Estimated by a model fitted to DFT

ML-estimated HSE06 gives a nearest-neighbor pair of a Ge atom occupying a Zr site and Ba in place of one Zr atom in monoclinic ZrO2 (space group P21/c) a binding energy (positive if they attract) (Ba_Zr(+1) + Ge_Zr(0) → Ba_Zr–Ge_Zr(+1)) of 1.41 eV.

ML-estimated r2SCAN gives Mn_int, q = +3 in GeO2 (α-quartz) a rate-limiting migration barrier of 0.41 eV.

ML-predicted HSE06 gives the Cu_Hf-Si_Hf pair in monoclinic HfO2 a binding energy (positive if they attract) (Cu_Hf(-2) + Si_Hf(0) → Cu_Hf–Si_Hf(-2)) of 0.99 eV.

ML-HSE06 predicts that a vacant N site beside an Y_Ga substitution in wurtzite GaN has a binding energy for Y_Ga(0) + v_N(+2) → Y_Ga–v_N(+2) of 0.56 eV.

ML-predicted HSE06 gives the Se_C substitutional defect as a nearest neighbour of the Fe interstitial in 3C-SiC (remark: shallow levels aren't counted) a transition level above valence band (+2/+1) of 2.16 eV.

surrogate HSE06 predicts that an O interstitial beside a Cd_W substitution in 2H-WSe2 has a E_B (neutral) of 0.47 eV.

ML-r2SCAN predicts that Mo atom at an interstitial site in charge state +6 in rutile SnO2 has a migration barrier of 1.36 eV.

ML-HSE06 predicts that a nearest-neighbor pair of a N atom occupying a C site and Au replacing a C atom in diamond (C) has a binding energy of the neutral pair of 5.07 eV.

surrogate HSE06 predicts that B replacing a Be atom next to S at an O site in wurtzite BeO has a binding energy with pair and constituents neutral of 1.41 eV.

ML-predicted HSE06 predicts that Ba on the Ga sublattice paired with B substituting for Zn at nearest-neighbour distance in crystalline InGaZnO4, with Ga and Zn ordered in rows (remark: shallow levels aren't counted) has an energy of the +2/+1 transition above the valence band top of 0.5 eV.

ML-estimated HSE06 gives the nearest-neighbour pair of the Na_i defect and Be occupying one Si site in orthorhombic Si2N2O a pair binding energy for a Fermi level at the valence band's top of 0.56 eV.

estimated r2SCAN predicts that Ru_int in charge state +3 in ZnO (wurtzite) has a long-range migration barrier of 1.29 eV.